Source of all values: a machine-learned model estimating the named method's output, not calculations or measurements. Some random noise has been added.

The value we adopt for the ML-estimated r²SCAN work of separation of the TiN(001)-on-ZrO<sub>2</sub>(-111) (baddeleyite type) interface carrying an amount of C equivalent to 1/2 ML (remark: not checked against measurements) is 0.6 J/m^2.
We consider the V_C–Li_Si complex in 4H-SiC, for which the ML-estimated HSE06 binding energy (positive if they attract) (between neutral defects) is 4.89 eV.
As for an extra B atom between lattice sites placed at the LaNi<sub>3</sub> (relaxed from COD 1539220)-on-Si(111) interface (remark: an idealized interface), the interfacial dopant segregation energy with ML-estimated r²SCAN comes out at about -3.92 eV.
With exchange and correlation described by ML-estimated r²SCAN+rVV10, the relaxed adhesion energy (work per area to split the interface, minimized over which surface keeps the impurity) for a film of V(110) on Mn5Si3-structured Ti<sub>5</sub>Si<sub>3</sub>(10-10) with a sheet density of 1.1e15 Si atoms per cm² at the interface (remark: this method has passed no lab check, and failed one on pairs that react) is about 3.2 J/m^2.
In this work, the relaxed work of separation (impurity left on the energetically preferred surface) for an overlayer of Ba(110) on CuAl2-structured Ta<sub>2</sub>Si(112) with 5.0 atoms/nm² of Ti at the buried interface (remark: not checked against measurements) at the ML-estimated r²SCAN level is 1.41 J/m^2.
For reference, the ML-estimated r²SCAN segregation energy (dopant energy at the best interface site minus that inside the semiconductor) for substitutional B on the Si site at an interface site in the WGe<sub>2</sub> (MoSi2 type)/Si(001) stack (remark: an idealized interface) is about -1.0 eV.
When substitutional As at an interface site in the VN/Si(111) stack (remark: an idealized interface) is treated with ML-estimated r²SCAN, the interfacial dopant segregation energy is about -0.40 eV.
[ML-estimated r²SCAN] The interface segregation energy for Sb occupying one Si site at the boundary between SiGe(001) and a film of Tm (remark: an idealized interface) is about -0.84 eV.
Applied to interstitial Fe next to interstitial Sc in ceria (CeO2) (Fm-3m), ML-estimated HSE06 gives the pairing energy for neutral defects (positive means attraction) as about 1.3 eV.
Property: pairing energy (neutral pair from neutral constituents, positive means attraction); system: the (Be_Ge–Au_i) defect complex in zinc blende Si0.5Ge0.5 (F-43m, no. 216, ordered alloy); ML-estimated HSE06 value: 1.5 eV.
The value we adopt for the ML-estimated HSE06 interstitial trapping energy (energy before capture minus energy after, neutral charge states throughout) of Ge containing one Ni atom in an interstitial position attached to a complex of one vacancy and three B on adjoining lattice sites is about 2.69 eV.
For the E<sub>bind</sub> (isolated defects minus complex) for neutral defects for Na on Al's site next to interstitial Hf in wurtzite AlN (P63mc), the ML-estimated HSE06 value is 8.7 eV.
For reference, the ML-estimated HSE06 incremental binding energy (separate cluster and interstitial minus the combined complex, all neutral) for the defect in diamond-cubic germanium made by adding the Co_i defect to a dopant-vacancy complex of composition P4V is 3.81 eV.
Estimated binding energy E_b (isolated defects minus complex) for neutral pair from neutral constituents for Li on Zn's site next to S on O's site in wurtzite ZnO (P63mc) (ML-estimated HSE06): about 0.6 eV.
